# ML estimates for known or invented materials (not first-principles results)

ML-DFT-r2SCAN run on MgBeSn2As4 (1 0 0) (space group I-4) finished: energy of oxygen adsorption with the regularized-restored SCAN (r²SCAN) functional = -0.97 eV